Surrogate-model predictions

estimated HSE gives tellurium on the sulfur site paired with a vanadium interstitial defect in 2H-MoS$_{2}$ (No. 194) (remark: shallow levels aren't counted) a transition level above valence band (+2/+1) of 0.8 eV.

ML-HSE06 predicts that In substituting for Si beside Be on the Si site in silicon (remark: shallow levels aren't counted) has a transition level above valence band (-1/-2) of 0.58 eV.

ML-estimated HSE06 gives a complex of the Ni interstitial and a single Mg atom replacing Zr at nearest-neighbour separation in monoclinic ZrO2 (remark: shallow levels aren't counted) a location of ε(-1/-2) above the valence band edge of 3.72 eV.

estimated HSE06 predicts that Mg substituting for C beside a Ge_Si substitution in 4H-SiC (P63mc) (remark: shallow levels aren't counted) has a ε(-1/-2) referenced to the valence band edge of 2.09 eV.

ML-HSE06 predicts that a Na atom occupying a Ga site beside substitutional Mo on the Ga sublattice in β-Ga2O3 (remark: shallow levels aren't counted) has a position of the 0/-1 level above the VBM of 2.82 eV.

surrogate HSE06 gives a Sn atom occupying a Si site next to Ta substituting for Si in beta-Si3N4 (P63/m) (remark: shallow levels aren't counted) a -1/-2 level, VBM-referenced of 4.52 eV.

surrogate HSE06 predicts that the first-neighbour pair formed by Hf at a site normally held by In and Sc at a site normally held by In in bixbyite In2O3 (Ia-3) (remark: shallow levels aren't counted) has a transition level above valence band (+2/+1) of 0.09 eV.

ML-predicted HSE06 gives a barium atom occupying a silicon site next to fluorine at an oxygen site in low quartz (SiO2) (remark: shallow levels aren't counted) a +1/0 level relative to the VBM of 1.56 eV.

ML-estimated HSE06 gives a Ni atom occupying a Be site next to an extra, interstitial Na atom in wurtzite BeO (remark: shallow levels aren't counted) a 0/-1 level relative to the VBM of 6.33 eV.

ML-predicted HSE06 predicts that interstitial C next to interstitial Mn in diamond (remark: shallow levels aren't counted) has a transition level for 0/-1 relative to the VBM of 4.21 eV.

estimated HSE06 gives a single Au atom replacing Ge immediately neighbouring the Be-on-Ge substitution in germanium (remark: shallow levels aren't counted) a ε(-2/-3) referenced to the valence band edge of 0.74 eV.

ML-estimated HSE06 gives Cu at a Ga site next to a Fe_Ga substitution in wurtzite GaN (P63mc) (remark: shallow levels aren't counted) a (+1/0) level measured from the valence band maximum of 0.02 eV.